Estimated by a model fitted to DFT

{"compound": "Pm-3m Cu3Au(100) on P-6m2 NbN(10-11)", "method": "ML-r2SCAN+rVV10", "work of separation [J/m²]": 3.31}
{"compound": "PtCoO2(0001)/ScAl3(100) junction", "method": "ML-r2SCAN+rVV10", "work of separation [J/m²]": 6.44}
{"compound": "Ti2InN(0001)/ZrGe(001) junction", "method": "ML-r2SCAN+rVV10", "work of separation [J/m²]": 3.72}
{"compound": "CdTe(110)/BeTe(110) junction", "method": "ML-r2SCAN+rVV10", "work of separation [J/m²]": 0.15}
{"compound": "Cd(0001)/Ti-terminated Ti2SnC(0001) interface", "method": "ML-r2SCAN+rVV10", "remark": "this method has passed no lab check, and failed one on pairs that react", "work of separation [J/m²]": 2.84}
{"compound": "Au(001)/Sr-terminated SrHfO3(101) interface", "method": "ML-r2SCAN+rVV10", "remark": "this method failed a lab check: a work of adhesion's change between two substrates", "work of separation [J/m²]": 0.95}
{"compound": "WO3(001)/SrZnF4(001) junction", "method": "ML-r2SCAN+rVV10", "work of separation [J/m²]": 0.64}
{"compound": "Cs(110)/YB2(10-11) junction", "method": "ML-r2SCAN+rVV10", "work of separation [J/m²]": 0.68}